ML estimates for known or invented materials

Compound & Space group & System & Theory & Remark & Result \\
\hline
AlKO$_{8}$Se$_{2}$ & P$\bar{3}$ & - & ML-DFT (r2SCAN) & - & m$_{e}$* 0.62 m_0 \\
MoSi$_{2}$(110)/ML HfSe$_{2}$ contact & - & - & ML-r²SCAN+rVV10 & - & energy per unit area to separate the interface into unrelaxed slabs 0.74 J m⁻² \\
amorphous (Ta$_{2}$O$_{5}$)$_{0.361}$(SiO$_{2}$)$_{0.503}$(TiO$_{2}$)$_{0.136}$ & - & - & ML-DFT (r2SCAN) & a learned potential made the glass & predicted electronic gap counting tail states 3.58 eV \\
amorphous Ge$_{33}$Si$_{14}$Te$_{53}$ (at.%) & - & - & ML-DFT (r2SCAN) & a learned potential made the glass & zero-frequency dielectric constant 21.3 \\
As$_{4}$Ba$_{4}$Ge & P$\bar{4}$3n & - & ML-r²SCAN+rVV10 & - & formation enthalpy -1.23 eV/atom \\
Rh$_{3}$TiZn$_{2}$ & I4mm & - & ML-DFT (r2SCAN) & - & formation enthalpy -0.70 eV/atom \\
N$_{8}$Ni$_{7}$V & Fm$\bar{3}$m & N vacancy (v$_\text{N}$) diffusion, path: the easiest & ML-r²SCAN on a learned potential's paths & - & diffusion energy barrier 1.48 eV \\
BaF$_{2}$ & P4$_{2}$/mnm & (101) face & ML-r²SCAN+U & - & surface energy γ 0.38 J m⁻² \\
Ni3VSb2(PO4)6 & R3 & - & ML-r²SCAN+U & - & predicted E$_{g}$ 0.46 eV \\
MgNa$_{2}$PuS$_{4}$ & P2/m & (100) face & ML-r²SCAN+rVV10 & - & surface energy γ 0.57 J m⁻² \\
CaCr$_{6}$Rh$_{2}$SnV$_{3}$ & I4/mmm & (112) face & ML-r²SCAN+rVV10 & - & E$_{vac}$ − E$_{F}$ 3.81 eV \\
Fe3Si on amorphous Al2O3 & - & - & ML-DFT (r2SCAN) & a learned potential made the glass; this method failed a lab check & metal gate effective work function 4.31 eV \\
GePPd & P4/nmm & - & ML-DFT (LDA) & - & formation enthalpy -0.24 eV/atom \\
amorphous B61Si25H4Hf10 at 2.236 g/cm³ & - & - & ML-r²SCAN+rVV10 & a learned potential made the glass & ΔE$_{form}$ 0.07 eV/atom \\
SiO$_{2}$/HfO$_{2}$ (amorphous, dipole layer: Ga oxide, cation dose: 3.6×10¹⁴/cm²) & - & - & ML-DFT (r2SCAN) & a learned potential made the glass; this method failed a lab check; the HfO2 is largely crystalline & shift in threshold voltage 0.134 V \\
CMgN$_{2}$ & I$\bar{4}$2d & (100) face & ML-r²SCAN+rVV10 & - & valence band maximum below the vacuum level 5.62 eV \\
Mg$_{3}$O$_{6}$Ti & R$\bar{3}$ & (10$\bar{1}$7) face & ML-DFT (r2SCAN) & - & valence band maximum below the vacuum level 5.81 eV \\
film of cubic HfC(100) on orthorhombic PbCl$_{2}$(001), fit 3 & - & - & ML-r²SCAN+rVV10 with HSE06 band edges & this method failed a lab check & n-type Schottky barrier 1.21 eV \\
Mg$_{2}$Mo$_{3}$O$_{8}$ & R3m & - & ML-DFT (r2SCAN) & - & shear elastic modulus 74 GPa \\
film of W(110) (Pm$\bar{3}$n) on tetragonal Ga$_{2}$AsP(100) [zincblende (110)] & - & - & ML-r²SCAN+rVV10 with HSE06 band edges & this method failed a lab check & n-type Schottky barrier 0.94 eV \\
Ga$_{5}$In$_{2}$ & C2/m & (010) face & ML-DFT (r2SCAN) & - & E$_{vac}$ − E$_{F}$ 4.20 eV \\
BaCdTe$_{4}$Ti & Ama2 & (120) face & ML-r²SCAN+rVV10 & - & surface energy γ 0.38 J m⁻² \\
GeRu$_{7}$Se$_{16}$ & Immm & ruthenium–germanium anti-site defect pair, charge: 0 & ML-DFT (r2SCAN) & - & energy required to interchange two atoms on nearby lattice sites 0.56 eV \\
Al$_{2}$MgNaO$_{9}$Si$_{2}$ & Pm & neutral point defect V$_\text{O}$, μ_O at the O-rich limit & ML-r²SCAN+U & - & formation energy E$_{f}$ 0.29 eV \\
H$_{9}$K$_{9}$N$_{2}$O$_{2}$ & P$\bar{1}$ & - & ML-r²SCAN+rVV10 & - & predicted E$_{g}$ 2.30 eV \\
amorphous Si$_{0.82}$Ti$_{0.18}$O$_{1.29}$N$_{0.48}$ & - & - & ML-DFT (r2SCAN) & a learned potential made the glass & energy of formation per atom -2.35 eV/atom \\
La$_{12}$NiPd$_{3}$V$_{3}$ & P4/mmm & - & ML-r²SCAN+rVV10 & - & formation enthalpy -0.16 eV/atom \\
amorphous Si70Ti19Al11 oxide & - & - & ML-r²SCAN+rVV10 & a learned potential made the glass & modulus of elasticity in tension 67 GPa \\
SrGa2O4 & Fddd & (211) surface & ML-DFT (r2SCAN) & - & valence band maximum below the vacuum level 5.82 eV \\
Ba4Ga2SeN2O7 & P-3 & Cl on O's site & an ML model of the study of a defect (r²SCAN, against HSE06's band edges) & further charges may be stable & mid-gap defect formation energy in the most favourable chemical-potential limit 2.45 eV \\
AlGaSb (Al content 62.5%)/InAsP (P content 50%) heterojunction, pseudomorphic on In$_{0.3125}$Ga$_{0.6875}$As(110) & - & - & ML-HSE06+SOC & this method failed a lab check & VBO (Al$_{0.625}$Ga$_{0.375}$Sb − InAs$_{0.5}$P$_{0.5}$) 0.77 eV \\
InAl2CrS6 & C2/c & - & ML-r²SCAN+rVV10 & - & hole effective mass m$_{p}$* 1.72 m_0 \\